ML-DFT (r2SCAN) predicts that Cu10Ir3Rh3O16 [P2/m] has a maximum local magnetic moment of 0.44 Bohr magnetons. ML-DFT (r2SCAN) gives Sr(NH3)2I2 [C2/m] an IR intensity summed over all modes of 2611 km/mol. ML-DFT (r2SCAN) predicts that LaAuO3 [Pnma] (absolute temperature 300 K) has a 50% thermal conductivity accumulation frequency of 50.6 cm⁻¹. ML-r2SCAN+rVV10 predicts that Tl3Sc2HfSe6 [C2/m] has a mean atomic volume of 25.7 Å3/atom. ML-DFT (r2SCAN) gives W7OsGe2 [P4/mmm] a mean atomic volume of 15.6 Å3/atom. ML-DFT (r2SCAN) gives NiPd2Pt9 [P4/mmm] an imaginary part of the dielectric constant due to interband transitions at 0.75 eV of 80. ML-r2SCAN+rVV10 shifted to the HSE06 gap gives VOBr3 [Pc] a photon energy hν at the 10 per micron onset of direct absorption of 2.68 eV. ML-DFT (r2SCAN) predicts that Pb8Ru [C2/m] has a magnitude of the spin polarisation P at the Fermi energy of 2.1 %. ML-DFT (r2SCAN) predicts that ZrC [Fm-3m] has a F_vib(50 K) of 69.4 meV per atom. ML-DFT (r2SCAN) gives Ag3AsS [P2_1/m] an imaginary part of the dielectric constant due to interband transitions at 1.25 eV of 13.3. ML-DFT (r2SCAN) predicts that Sc2IrSn2 [P4/mbm] has a volume-normalized absorption cross section of a small nanosphere in water (700–1350 nm) of 6.02 μm²/μm³. ML-DFT (r2SCAN) gives Zr2AgSn [P4/mmm] a luminous transmittance of a 10 nm thick film of 32.8 %.